Predictions of a model fitted to DFT for known or invented materials.

Y$_2$PdSi$_2$ in C2/m, monoclinic by ML-DFT (r2SCAN) => imaginary dielectric function ε$_2$ (interband only) at 3 eV 11.8
ordered Mg$_{0.5}$Zn$_{0.5}$S in P$\bar{4}$m2, tetragonal, F dopant on a S site, in the growth that favours it most by ML-r²SCAN+rVV10 with HSE06 band edges (remark: further charges may be stable) => energy of formation for net charge -1 with the electron chemical potential at the VBM 5.09 eV
YSn3Ge in I4mm by ML-DFT (r2SCAN) => position of the lowest plasmon resonance 13.9 eV
YAlS$_3$ in Pm, monoclinic by ML-r²SCAN+rVV10 => E(VB) − E(VB−1) 0.212 eV
Co$_3$Ni$_{15}$Ir$_2$Pt$_9$ in P3m1, trigonal by ML-DFT (r2SCAN) => elastic tensor component C$_{33}$ 377 GPa
GdBi$_2$O$_4$Br in P4/mmm, tetragonal by ML-DFT (r2SCAN) => c-axis hole effective mass 1.36 m0
copper monotelluride (CuTe) in P6$_3$/mmc, hexagonal by ML-DFT (r2SCAN) => elastic tensor component C$_{33}$ 99 GPa
Si2NiRu2Pt in Pmmm by ML-DFT (r2SCAN) => imaginary dielectric function ε$_2$ (interband only) at 0.5 eV 52
sodium nickel carbonophosphate (Na$_3$Ni(CO$_3$)(PO$_4$)) in P2$_1$/m, monoclinic by ML-r²SCAN+U => ZPE 86 meV per atom
CuSe$_2$–O-terminated diamond(111) interface by ML-r²SCAN with HSE06 band edges (remark: this method failed a lab check) => Schottky barrier height for holes 1.49 eV
MgAu–ZnO(10$\bar{1}$0) interface by ML-r²SCAN with HSE06 band edges (remark: this method failed a lab check) => Schottky barrier height for holes 2.65 eV
Na2TeO3 in Pban by ML-r²SCAN+rVV10 shifted to the HSE06 gap => RI (long-wavelength limit) 1.79